Rough figures, taken from calculations and perturbed at random

* monoclinic HfO2 (space group P21/c), Y_Hf-F_i complex: approximate HSE06 (remark: the host may rearrange around Y_Hf–F_i(-1); Y_Hf–F_i can rearrange into a lower defect) -1/-2 level relative to the VBM 1.41 eV
* 2H-AlN, zirconium at an aluminum site paired with interstitial hydrogen: approximate HSE06 +2/0 level, VBM-referenced 2.65 eV
* m-ZrO2, N_O-H_i pair: approximate HSE06 energy of the +2/0 transition above the valence band top 1.96 eV
* zinc-blende GaAs, S on As's site next to Te on As's site: approximate HSE06 (remark: the host may rearrange around S_As–Te_As(0)) transition level above valence band (+2/0) 2.04 eV
* HfZrO4 (space group Pc), Al at a site normally held by Zr adjacent to the W_Hf substitutional defect, an ordered alloy: approximate HSE06 transition level above valence band (-1/-2) 4.04 eV
* wurtzite GaN (space group P63mc), Sc on Ga's site next to interstitial N: approximate HSE06 thermodynamic 0/-1 level above the valence band 2.16 eV
* α-quartz SiO2, tin substituting for silicon beside aluminum in place of one silicon atom: approximate HSE06 0/-1 level, VBM-referenced 1.38 eV